Machine-learning estimates, not calculations

| Crystal | Method | Work of separation [J/m²] |
|---|---|---|
| film of magnesium oxide (100) (Fm-3m) on CuRhO₂ (10-11) (R-3m) | ML-predicted r²SCAN+rVV10 | 1.06 |